Values estimated by a neural network for possibly hypothetical materials:

With ML-r2SCAN+rVV10, we obtain for a-Sc0.67Zn0.18Si0.15Ox (remark: a learned potential made the glass) a Young's modulus of 121 GPa.
With ML-r2SCAN+rVV10, we obtain for a-As0.44Te0.3Sb0.26 (remark: a learned potential made the glass) a Young's modulus of 25.3 GPa.
With ML-r2SCAN+rVV10, we obtain for a-Ba0.44Si0.35Al0.21Ox (remark: a learned potential made the glass) a Young's modulus of 56 GPa.
Calculations on amorphous Ta78Zr22 oxide with ML-r2SCAN+rVV10 (remark: a learned potential made the glass) yield a Young's modulus of 99 GPa.
Calculations on a-Zr0.62Nb0.33Ba0.05Ox with ML-r2SCAN+rVV10 (remark: a learned potential made the glass) yield a Young's modulus of 110 GPa.
Calculations on amorphous La80Zr11S9 oxide with ML-r2SCAN+rVV10 (remark: a learned potential made the glass) yield a Young's modulus of 81 GPa.
Calculations on a-Se0.78As0.13W0.09 with ML-r2SCAN+rVV10 (remark: a learned potential made the glass) yield a Young's modulus of 14.5 GPa.
With ML-r2SCAN+rVV10, we obtain for amorphous Ge28As10S30Te32 (remark: a learned potential made the glass) a Young's modulus of 20.8 GPa.
With ML-r2SCAN+rVV10, we obtain for a-Se0.77Cu0.23 (remark: a learned potential made the glass) a Young's modulus of 18.9 GPa.
Calculations on a-Hf0.52Y0.34Nb0.14Ox with ML-r2SCAN+rVV10 (remark: a learned potential made the glass) yield a Young's modulus of 129 GPa.
With ML-r2SCAN+rVV10, we obtain for amorphous aluminum boron oxynitride (Al0.53B0.47O0.383N0.744) (remark: a learned potential made the glass) a Young's modulus of 172 GPa.
With ML-r2SCAN+rVV10, we obtain for amorphous Si69Ba31 oxynitride with 6% N (remark: a learned potential made the glass) a Young's modulus of 59 GPa.
With ML-r2SCAN+rVV10, we obtain for amorphous titanium-silicon alloy (75 at.% Ti and 25 at.% Si, 2.855 g/cc) (remark: a learned potential made the glass) a Young's modulus of 176 GPa.
Calculations on amorphous Co63Ca37 oxide with ML-r2SCAN+rVV10 (remark: a learned potential made the glass) yield a Young's modulus of 79 GPa.
With ML-r2SCAN+rVV10, we obtain for a-N0.55B0.45 (2.130 g/cc) (remark: a learned potential made the glass) a Young's modulus of 170 GPa.
Calculations on a-TeZrTiOx (Te:Zr:Ti = 70:20:10) with ML-r2SCAN+rVV10 (remark: a learned potential made the glass) yield a Young's modulus of 55 GPa.
Calculations on a-Sb0.69Se0.24S0.07 with ML-r2SCAN+rVV10 (remark: a learned potential made the glass) yield a Young's modulus of 26.7 GPa.
With ML-r²SCAN, we obtain for amorphous Fe70Ba22Nb8 (remark: a learned potential made the glass; the modulus is about 15% above a fully relaxed glass's) a Young's modulus of 44.7 GPa.
With ML-r2SCAN+rVV10, we obtain for a-Se0.3Ge0.3Ba0.21Sb0.19 (remark: a learned potential made the glass) a Young's modulus of 30.8 GPa.
Calculations on amorphous hafnium tellurium oxide (Te/(Hf+Te) = 0.06) with ML-r2SCAN+rVV10 (remark: a learned potential made the glass) yield a Young's modulus of 142 GPa.
With ML-r2SCAN+rVV10, we obtain for amorphous tantalum silicon zirconium oxynitride (Ta0.54Si0.24Zr0.22O0.908N0.908) (remark: a learned potential made the glass) a Young's modulus of 140 GPa.
With ML-r2SCAN+rVV10, we obtain for amorphous Ni oxynitride with 8% N (remark: a learned potential made the glass) a Young's modulus of 105 GPa.
Calculations on a-Hf0.68N0.32 with ML-r²SCAN (remark: a learned potential made the glass; the modulus is about 15% above a fully relaxed glass's) yield a Young's modulus of 170 GPa.
Calculations on amorphous Sb74Bi18Si8 oxide with ML-r2SCAN+rVV10 (remark: a learned potential made the glass) yield a Young's modulus of 66 GPa.